Machine-learning estimates, not calculations

Q: What does surrogate HSE06 give for S at an O site beside N in place of one O atom in alpha-quartz GeO2 (P3121) (remark: shallow levels aren't counted)?
A: The transition level below conduction band (+3/+2) is 4.73 eV.